Estimates for ideal, clean interfaces

Formula	Theory	Remark	Work of separation per unit area [J/m2]
P63/mmc Os(0001) on P6322 Ni3N(0001)	surrogate r2SCAN+rVV10	-	5.7
P63/mmc Tl(10-10) on Pnma MoO3(100)	surrogate r2SCAN+rVV10	this method failed a lab check: work of separation	0.7
Pm-3m Ti$_{3}$AlC(100) on top of I4/mcm Zr$_{2}$Si(001)	surrogate r2SCAN+rVV10	-	3.8
Pm-3m TiIr$_{3}$(110) on top of Cmc2$_{1}$ Si$_{2}$N$_{2}$O(100)	surrogate r2SCAN+rVV10	this method failed a lab check: work of separation	3.3
P-3m1 CaI2(0001) on R-3m RbLuS2(0001)	surrogate r2SCAN+rVV10	-	0.2
I4$_{1}$/amd Sn(100) on top of R-3 La$_{4}$Ti$_{3}$O$_{12}$(01-12)	surrogate r2SCAN+rVV10	this method failed a lab check: work of separation	0.7
Pm-3m PrMg(110) on top of Fm-3m VN(100)	surrogate r2SCAN+rVV10	-	2.1
P6/mmm LaZn5(0001) on Fm-3m ScSe(100)	surrogate r2SCAN+rVV10	-	1.4
I4/m Hf$_{5}$Te$_{4}$(110) on top of Pnma PbCl$_{2}$(001)	surrogate r2SCAN+rVV10	this method failed a lab check: work of separation	0.6
Pm-3m CoGa(111) on top of P-3m1 Ag$_{2}$F(01-11)	surrogate r2SCAN+rVV10	-	2.1
F-43m CdTe(111)B on top of P-31m SrSb$_{2}$O$_{6}$(11-20)	surrogate r2SCAN+rVV10	-	0.6
Pnnm FeSe$_{2}$(010) on top of R-3m GaGeTe(0001)	surrogate r2SCAN+rVV10	-	0.3
P4$_{2}$/mnm MnF$_{2}$(110) on top of P2$_{1}$2$_{1}$2$_{1}$ Rb$_{2}$S$_{5}$(001)	surrogate r2SCAN+rVV10	-	0.5
F-43m CdTe(100) on P63/mmc BaAgP(10-10)	surrogate r2SCAN+rVV10	-	0.8
P6$_{3}$/mmc Pt$_{2}$Si$_{3}$(0001) on top of Im-3m W(111)	surrogate r2SCAN+rVV10	-	4.4
F-43m SiGe(110) on top of Fm-3m Li$_{3}$Sb(110)	surrogate r2SCAN+rVV10	-	1.3